Machine-learning estimates, not calculations

## dicesium trisulfide (110) [Cmc21]/RbDyS2(0001) [R-3m] interface
ML-r²SCAN+rVV10 results
work of separation: 0.5 J/m²

## RbSmO2(0001) [R-3m]/bismuth phosphate (10-10) [P3121] interface
ML-r²SCAN+rVV10 results
work of separation: 0.5 J/m²

## LaNi2(100) [Fd-3m]/Sc3InN(100) [Pm-3m] interface
ML-r²SCAN+rVV10 results
work of separation: 2.5 J/m²

## Ru2B3(10-11) [P63/mmc]/Zr3AlN(001) [Cmcm] interface
ML-r²SCAN+rVV10 results
work of separation: 4.1 J/m²